# A fitted model's guesses for known or invented materials (not calculations)

ML-r2SCAN with HSE06 band edges run on Ti2AlC/3C-SiC (110) contact (remark: this method failed a lab check) finished: electron barrier = 0.44 eV
ML-r2SCAN, from the Fermi surface run on TiMnAs2 (R-3m) finished: mean plasma frequency = 3.74 eV
ML-r2SCAN+rVV10 with HSE06 band edges run on film of orthorhombic lead(II) oxide (100) on cubic barium selenide (100) finished: valence offset (film less substrate) = -0.57 eV
an ML model of a dielectric-dependent hybrid+SOC run on K0.5Ag0.5NbO3/Ba0.5Sr0.5TiO3 on PbSnO3(001) (remark: this method failed a lab check) finished: electron barrier from the first layer into the second = 0.38 eV
an ML model of a dielectric-dependent hybrid+SOC run on β-AlGaO3/β-Ga2O3 interface on β-Al1.25Ga0.75O3(001) (remark: this method failed a lab check) finished: electron barrier from the first layer into the second = -1.03 eV
ML-r²SCAN run on Ir2BiO4 (R-3m) finished: energy of formation = -0.76 eV per atom
ML-r2SCAN+rVV10 run on Ga2CaCsGeH3 (P-1) finished: shear modulus = 15.2 GPa
ML-r²SCAN run on Ga2Mn2O3 (C2/m) finished: predicted band gap = 0.00 eV